All results below come from a machine-learned surrogate that estimates what the named method would give; none is a calculation or measurement. Some random noise has been added.

Q: What is the estimated HSE06 binding energy (positive if they attract) (between neutral defects) for a Sb<sub>W</sub>-Cl<sub>i</sub> pair in 2H-tungsten diselenide (No. 194)? A: 0.5 eV.
Within estimated HSE06, the E<sub>b</sub> for neutral defects (positive means attraction) for the F<sub>S</sub>–Mn<sub>i</sub> center in zinc-blende ZnS (F-43m) comes to 1.65 eV.
The entry for Fe_i–P_Se in zinc-blende ZnSe (No. 216) records the estimated HSE06 binding energy (positive if they attract) (between neutral defects) as 2.5 eV.
In the case of As on B's site next to Nb on B's site in BN (F-43m), the Eb for neutral pair from neutral constituents (energy cost of separating the pair) from estimated HSE06 is 0.3 eV.
Estimated HSE06 binding energy (neutral defects, energy cost of separating the pair) for the Cu_Si–V_Si pair in 3C-CSi: 0.7 eV.
Modelling a pair of adjacent defects in ML MoS₂ comprising the hydrogen-on-S substitution and manganese on the Mo sublattice with estimated HSE06, one finds that the defect binding energy (pair and separate parts all uncharged, positive means bound) is 1.07 eV.
As for B on Sn's site next to interstitial Co in rutile SnO2 (P42/mnm), the pair binding energy (isolated defects minus complex) for neutral defects with estimated HSE06 comes out at 4.8 eV.
Applied to Vac_{Ga}–Zr_{Ga} in beta-Ga2O3, estimated HSE06 gives the binding energy (positive if they attract) (between neutral defects) as 3.52 eV.
With the estimated HSE06 functional, the binding energy (neutral pair relative to its separate neutral parts, positive if bound) for the niobium adatom and the Se_S substitutional defect on neighbouring sites in ML WS₂ works out to about 0.73 eV.
With exchange and correlation described by estimated HSE06, the pairing energy (> 0 is attractive) for neutral defects for the Cr-Bi pair (Cr_i–Bi_Se) in cubic zinc selenide is about 2.6 eV.
Based on estimated HSE06, the binding energy of the complex (neutral defects, positive means attraction) for Nb on the B site complexed with Fe on the B site in cubic boron arsenide is estimated at about 1.6 eV.
With the estimated HSE06 functional, the binding energy (positive if they attract) (between neutral defects) for the O-vacancy pair (O_i–V_La) in rhombohedral perovskite lanthanum aluminate works out to 1.63 eV.
For a system consisting of Se on O's site next to Si on Ge's site in alpha-quartz GeO2 (P3121), the estimated HSE06 pair binding energy (isolated defects minus complex) for neutral pair from neutral constituents is 0.19 eV.
Here the binding energy E_b for neutral pair from neutral constituents (isolated defects minus complex) for a complex of Bi substituting for Ga and an interstitial Hf atom (Bi_Ga–Hf_i) in gallium(III) antimonide (GaSb) is given by estimated HSE06 as about 0.9 eV.
For the pair binding energy for one titanium atom adsorbed on the sheet and an added manganese atom on top of the layer side by side in ML MoSe₂ (remark: all defects neutral), the estimated HSE06 value is 2.4 eV.
For F on O's site next to interstitial Fe in rutile GeO2 (P42/mnm), we find the estimated HSE06 pair binding energy (neutral pair from neutral constituents, > 0 is attractive) to be about -0.1 eV.
